Estimates for ideal, clean interfaces

Crystal & Method & Remark & Result \\
\hline
La(111)/Al-terminated Ti$_{2}$AlC(0001) interface & estimated r²SCAN+rVV10 & this method has passed no lab check, and failed one on pairs that react & separation work 2.2 J/m² \\
HfGeO$_{4}$(001) covered by LaSn$_{3}$(111) & estimated r²SCAN+rVV10 & this method failed a lab check: work of separation & ideal work of separation (W$_{sep}$) 0.7 J/m² \\
tetragonal PbTiO$_{3}$(100) covered by CuScO$_{2}$(11$\bar{2}$0) & estimated r²SCAN+rVV10 & - & ideal work of separation (W$_{sep}$) 1.7 J/m² \\
Cmce CoGe2(110) on Fddd SrN6(001) & estimated r²SCAN+rVV10 & this method failed a lab check: work of separation & ideal work of separation (W$_{sep}$) 0.7 J/m² \\
SrTe(100) covered by ThGe(100) & estimated r²SCAN+rVV10 & this method failed a lab check: work of separation & ideal work of separation (W$_{sep}$) 0.6 J/m² \\
CsF(100) covered by Si(110) & estimated r²SCAN+rVV10 & - & ideal work of separation (W$_{sep}$) 0.3 J/m² \\
I4/mcm Fe2B(001) on Pnma SrCO3(101) & estimated r²SCAN+rVV10 & this method failed a lab check: work of separation & ideal work of separation (W$_{sep}$) 0.7 J/m² \\
Pm-3m RuAl(110) on P-3m1 Ta2C(01-11) & estimated r²SCAN+rVV10 & - & ideal work of separation (W$_{sep}$) 4.4 J/m² \\
Fm-3m Cu(100) on C2/m TaSb2(001) & estimated r²SCAN+rVV10 & - & ideal work of separation (W$_{sep}$) 3.2 J/m² \\
Cr$_{3}$C$_{2}$(100) covered by TiSi$_{2}$(001) [Cmcm] & estimated r²SCAN+rVV10 & - & ideal work of separation (W$_{sep}$) 4.2 J/m² \\
Im-3m Cr(100) on Fd-3m ScNi2(110) & estimated r²SCAN+rVV10 & - & ideal work of separation (W$_{sep}$) 3.9 J/m² \\
ZrTe(10$\bar{1}$0) covered by NbRu(111) & estimated r²SCAN+rVV10 & - & ideal work of separation (W$_{sep}$) 2.2 J/m² \\
BeS(110) covered by Ge$_{3}$N$_{4}$(10$\bar{1}$0) & estimated r²SCAN+rVV10 & - & ideal work of separation (W$_{sep}$) 1.2 J/m² \\
Ba$_{3}$P$_{4}$(110) covered by Mg(10$\bar{1}$1) & estimated r²SCAN+rVV10 & this method failed a lab check: work of separation & ideal work of separation (W$_{sep}$) 0.8 J/m² \\
IrF$_{3}$(10$\bar{1}$4) covered by Ni$_{2}$Si(100) & estimated r²SCAN+rVV10 & this method failed a lab check: work of separation & ideal work of separation (W$_{sep}$) 2.8 J/m² \\
P63/mmc Dy(0001) on P63/mmc Pt2Si3(0001) & estimated r²SCAN+rVV10 & - & ideal work of separation (W$_{sep}$) 3.6 J/m² \\
CaZn$_{2}$P$_{2}$(0001) covered by Nb$_{3}$S$_{4}$(10$\bar{1}$0) & estimated r²SCAN+rVV10 & this method failed a lab check: work of separation & ideal work of separation (W$_{sep}$) 1.1 J/m² \\
I-43d Y2C3(100) on Pm-3m ThRh3(100) & estimated r²SCAN+rVV10 & - & ideal work of separation (W$_{sep}$) 4 J/m² \\
Ce(001) on RuO2(110) (rutile structure) & estimated r²SCAN+rVV10 & this method has passed no lab check, and failed one on pairs that react & separation work 5.4 J/m² \\
Sr$_{3}$SiO$_{5}$(110) covered by ScPO$_{4}$(110) & estimated r²SCAN+rVV10 & - & ideal work of separation (W$_{sep}$) 1.2 J/m² \\
ZnSnP$_{2}$(110) covered by NaYS$_{2}$(10$\bar{1}$4) & estimated r²SCAN+rVV10 & - & ideal work of separation (W$_{sep}$) 0.6 J/m² \\
SrAs(10$\bar{1}$0) covered by hexagonal NbN(10$\bar{1}$0) & estimated r²SCAN+rVV10 & this method failed a lab check: work of separation & ideal work of separation (W$_{sep}$) 1.3 J/m² \\
NiSi(111) covered by Ho(10$\bar{1}$0) & estimated r²SCAN+rVV10 & - & ideal work of separation (W$_{sep}$) 3.8 J/m² \\
BaI$_{2}$(100) covered by Sr$_{2}$ZnN$_{2}$(001) & estimated r²SCAN+rVV10 & - & ideal work of separation (W$_{sep}$) 0.3 J/m² \\